LiCoAsSeS₂ (space group I4̄m2, no. 119) was studied in ML-HSE06, where its predicted SOC-corrected band gap equals 1.37 eV.